Surrogate-model predictions

compound & theory & remark & work of separation [J/m²] \\
\hline
hexagonal Hf₂S(0001) grown on rhombohedral Ge₄As₂Te₇(0001) & ML-predicted r2SCAN+rVV10 & this method failed a lab check: work of separation & 2.26 \\
tetragonal NbAs(001) grown on body-centered tetragonal In(110) & ML-predicted r2SCAN+rVV10 & - & 3.38 \\
tetragonal Ti₅Si₄(100) grown on rhombohedral NaHoS₂(0001) & ML-predicted r2SCAN+rVV10 & this method failed a lab check: work of separation & 1.06 \\
bcc W(110) grown on rhombohedral RbLuSe₂(101̄4) & ML-predicted r2SCAN+rVV10 & this method failed a lab check: work of separation & 1.07 \\
monoclinic PbTi₃O₇(001) grown on trirutile ZnSb₂O₆(100) & ML-predicted r2SCAN+rVV10 & - & 0.76 \\
cubic ZrRh₃(100) grown on hexagonal Pt₂Si₃(101̄0) & ML-predicted r2SCAN+rVV10 & - & 4.32 \\
F-43m ZnSe(111)A on Fm-3m PbTe(111) & ML-predicted r2SCAN+rVV10 & - & 0.41 \\
I41md TaAs(001) on Fm-3m K2Te(111) & ML-predicted r2SCAN+rVV10 & this method failed a lab check: work of separation & 0.73 \\
cubic PbS(100) grown on orthorhombic OsP₂(101) & ML-predicted r2SCAN+rVV10 & - & 1.32 \\
Pnnm PtGe2(110) on Pm-3m Ni3Si(110) & ML-predicted r2SCAN+rVV10 & - & 3.59 \\
cubic BaZrO₃(100) grown on cubic RbAu(100) & ML-predicted r2SCAN+rVV10 & - & 0.78 \\
orthorhombic PtGe(001) grown on trigonal Ag₂BaS₂(0001) & ML-predicted r2SCAN+rVV10 & this method failed a lab check: work of separation & 1.13 \\